Cs₂Se (cesium selenide) (space group Fm3̄m)
functional: ML-r²SCAN+SOC
conduction-band spin-splitting coefficient α: 0.0000 eV Å